| Compound | Symmetry | Case | Method | Remark | Result |
|---|---|---|---|---|---|
| amorphous Si–Na–O (25.3 at.% Si, 16.1 at.% Na and 58.6 at.% O) | - | - | ML-r²SCAN+rVV10 | a learned potential made the glass | E-modulus 50.7 GPa |
| rhombohedral BiGaO3 | R3c | neutral V_O, O-rich | ML-r²SCAN+rVV10 | - | formation energy 4.53 eV |
| tetragonal Na2N | P4/nmm | (1 1 2) slab | ML-r²SCAN | - | surface energy 0.23 J/m^2 |
| triclinic Sc2NbAsF14 | P-1 | - | ML-r²SCAN | - | valence-band hole effective mass 10.4 m_0 |
| Hf0.9P0.1O2.05/WS2 monolayer | - | - | ML-r²SCAN with hybrid band edges | a learned potential made the glass; this method failed a lab check | conduction band offset (CBO, barrier for electrons) 1.94 eV |
| Sn(100) contact to SnO monolayer | - | - | ML-r²SCAN+rVV10 with HSE06 band edges | this method failed a lab check | φBn 1.79 eV |
| triclinic C20H28N2O10 | P-1 | - | ML-r²SCAN+rVV10 | - | electron effective mass 7.1 m_0 |
| monoclinic Hf12ZnGe | C2 | - | ML-GGA-PBEsol | - | predicted Eg 0.00 eV |
| interface between Mg2La and Si(110), with segregated H | - | - | ML-r²SCAN with HSE06 band edges | this method failed a lab check | φBn 0.41 eV |
| Ba4Sb2O(001)/Ta2O5(111) junction | - | - | ML-r²SCAN+rVV10 | this method failed a lab check | W_sep 1.03 J/m^2 |
| amorphous GeAsSbSe (atomic ratio Ge:As:Sb:Se = 13:11:14:62) | - | - | an ML model of a learned potential | - | volumetric mass density 4.45 g cm⁻³ |
| amorphous Si–Ta–Y–O (18.4 at.% Si, 10.3 at.% Ta, 3.5 at.% Y and 67.8 at.% O) | - | - | ML-r²SCAN | a learned potential made the glass | formation energy per atom -3.02 eV atom⁻¹ |
| In2Ta4C3 | P-6m2 | - | ML-r²SCAN | - | predicted Eg 0.00 eV |
| amorphous InAsTeS (atomic ratio In:As:Te:S = 27:13:20:40) | - | - | ML-r²SCAN+rVV10 | a learned potential made the glass | volumetric mass density 4.77 g cm⁻³ |
| tetragonal Ag2GaAl | I41md | (1 1 0) slab | ML-r²SCAN | - | work function 4.41 eV |
| rhombohedral ZnNiS2 | R3m | - | ML-r²SCAN | without LO-TO splitting | top zone-centre optical mode 348 cm⁻¹ |
| tetragonal V3HgIrO10 | P4mm | (2 1 1) slab | ML-GGA-PBEsol | - | work function 6.15 eV |
| orthorhombic BaIrGa4 | Pmma | (0 1 2) slab | ML-r²SCAN | - | work function 3.48 eV |
| orthorhombic Mn4O | Cmce | (0 0 1) slab | ML-r²SCAN | - | surface energy 1.26 J/m^2 |
| tetragonal Os4Pt3 | I4/mmm | - | ML-r²SCAN | - | bulk modulus B 335 GPa |
| orthorhombic PbYb2S4 | Pnma | - | ML-HSE06 | - | predicted Eg 1.54 eV |
| CoGa3(100)/AgInS2(101) contact | - | - | ML-r²SCAN+rVV10 with HSE06 band edges | this method failed a lab check | φBn 0.21 eV |
| rhombohedral HfTaSi | R-3m | - | ML-GGA-PBEsol | - | bulk modulus B 172 GPa |
| cubic Mo3FeNiN | P213 | - | ML-r²SCAN | - | E_form -0.21 eV atom⁻¹ |